Estimated by a model fitted to DFT

formula & space group & system & theory & result \\
\hline
monoclinic HfO2 & P21/c & single C atom replacing O with P occupying one Hf site as its nearest neighbour & ML-HSE06 & complex binding energy for total charge +7 0.36 eV \\
monoclinic ZrO2 & P21/c & substitutional Ta on the Zr site immediately neighbouring interstitial Co & estimated HSE06 & charge-conserving binding energy for Ta_Zr(+1) + Co_i(+1) → Ta_Zr–Co_i(+2) -0.1 eV \\